Surrogate-model predictions

ML-r2SCAN+rVV10 run on film of platinum silicide (100) on Ti₂AlC (0001) finished: work of separation per unit area = 4.4 J m-2
ML-r2SCAN+rVV10 run on film of trinickel diselenide (011̄2) on potassium trisulfide (100) (remark: this method failed a lab check: work of separation) finished: work of separation per unit area = 1 J m-2
ML-r2SCAN+rVV10 run on Cmcm Pd3Te2(021) on P63/mmc Ti3Al(0001) finished: work of separation per unit area = 3.4 J m-2
ML-r2SCAN+rVV10 run on I4/mcm Mo5Si3(110) on Cmc21 Zn2PN3(100) (remark: this method failed a lab check: work of separation) finished: work of separation per unit area = 1.9 J m-2
ML-r2SCAN+rVV10 run on film of NbGa₃ (101) on Pd₇Se₄ (010) finished: work of separation per unit area = 2.9 J m-2
ML-r2SCAN+rVV10 run on film of magnesium hydride (110) on molybdenum diselenide (0001) finished: work of separation per unit area = 0.3 J m-2
ML-r2SCAN+rVV10 run on film of TmAu (111) on TbZn (110) finished: work of separation per unit area = 2.2 J m-2
ML-r2SCAN+rVV10 run on film of tetragonal yttrium disilicide (001) on technetium (0001) finished: work of separation per unit area = 4 J m-2
ML-r2SCAN+rVV10 run on CuZn(110) on RuO2(100) (rutile structure) (remark: this method has passed no lab check, and failed one on pairs that react) finished: interface separation energy = 1.9 J m-2
ML-r2SCAN+rVV10 run on film of NdCd (100) on trinickel silicide (110) finished: work of separation per unit area = 4 J m-2
ML-r2SCAN+rVV10 run on film of cubic zirconia (111) on SrIn₂P₂ (0001) finished: work of separation per unit area = 0.9 J m-2
ML-r2SCAN+rVV10 run on molybdenum trioxide (100) with a beryllium (0001) overlayer (remark: this method failed a lab check: a work of adhesion's change between two substrates) finished: interface separation energy = 2.6 J m-2
ML-r2SCAN+rVV10 run on film of iron(II,III) oxide (110) on chromium monoboride (010) finished: work of separation per unit area = 3.8 J m-2
ML-r2SCAN+rVV10 run on P4/mmm BaNb7O9(001) on Pm-3m VTc(100) finished: work of separation per unit area = 4.1 J m-2
ML-r2SCAN+rVV10 run on film of Ti₃AlC (100) on bismuth indate (010) (remark: this method failed a lab check: work of separation) finished: work of separation per unit area = 3.2 J m-2
ML-r2SCAN+rVV10 run on rock salt-type tantalum nitride (110) with a zirconium (0001) overlayer (remark: this method has passed no lab check, and failed one on pairs that react) finished: interface separation energy = 4.3 J m-2
ML-r2SCAN+rVV10 run on film of ruthenium (0001) on Sr₃GeO (100) (remark: this method failed a lab check: work of separation) finished: work of separation per unit area = 1.8 J m-2
ML-r2SCAN+rVV10 run on I4/mmm Gd2BiO2(101) on Fd-3m YRh2(100) finished: work of separation per unit area = 2.3 J m-2
ML-r2SCAN+rVV10 run on film of ditantalum silicide (211) on yttrium antimonide (100) finished: work of separation per unit area = 2.1 J m-2
ML-r2SCAN+rVV10 run on film of platinum (100) on Zr₅Ge₃ (101̄0) finished: work of separation per unit area = 5.7 J m-2
ML-r2SCAN+rVV10 run on film of NaInS₂ (101̄4) on neodymium oxyselenide (011̄1) finished: work of separation per unit area = 0.9 J m-2
ML-r2SCAN+rVV10 run on film of titanium nitride (100) on cubic cesium lead bromide (100) (remark: this method failed a lab check: work of separation) finished: work of separation per unit area = 0.7 J m-2
ML-r2SCAN+rVV10 run on film of tin (101) on Ba₂ZnSb₂ (110) (remark: this method failed a lab check: work of separation) finished: work of separation per unit area = 0.8 J m-2
ML-r2SCAN+rVV10 run on P6/mmm LaCu2(10-11) on Aem2 Bi2TeO5(100) (remark: this method failed a lab check: work of separation) finished: work of separation per unit area = 1.2 J m-2
ML-r2SCAN+rVV10 run on film of ditantalum boride (101) on tin (100) finished: work of separation per unit area = 3.1 J m-2
ML-r2SCAN+rVV10 run on film of silver oxide (100) on strontium yttrium oxide (001) finished: work of separation per unit area = 1.4 J m-2
ML-r2SCAN+rVV10 run on Y-terminated yttrium diboride (112̄1) with an AgMg (110) overlayer (remark: this method has passed no lab check, and failed one on pairs that react) finished: interface separation energy = 1.5 J m-2
ML-r2SCAN+rVV10 run on Cu3Au(111) on Ta2C(01−12) (anti-CdI2 structure) (remark: this method has passed no lab check, and failed one on pairs that react) finished: interface separation energy = 3.5 J m-2
ML-r2SCAN+rVV10 run on film of SnF₃ (111) on germanium (111) finished: work of separation per unit area = 0.6 J m-2
ML-r2SCAN+rVV10 run on film of trivanadium silicide (110) on magnesium tungstate (010) (remark: this method failed a lab check: work of separation) finished: work of separation per unit area = 2 J m-2
ML-r2SCAN+rVV10 run on film of LuMg (110) on RbNdO₂ (0001) (remark: this method failed a lab check: work of separation) finished: work of separation per unit area = 0.3 J m-2
ML-r2SCAN+rVV10 run on Fm-3m NbN(100) on P-3m1 Sb2Te(0001) finished: work of separation per unit area = 0.8 J m-2